Neural-network predictions for possibly hypothetical materials (not first-principles results)

ML-r2SCAN gives a LaPt₅ contact on ZnS(001) a specific interface energy γ_i of 0.41 J/m².
ML-r2SCAN predicts that a MoSi₂ contact on ZnSe(001) has a specific interface energy γ_i of 2.07 J/m².
ML-r2SCAN gives LaGa2 on β-Ga2O3(001) a specific interface energy γ_i of -0.48 J/m².
ML-r2SCAN predicts that IrSn2 on AlSb(001) has a specific interface energy γ_i of 0.64 J/m².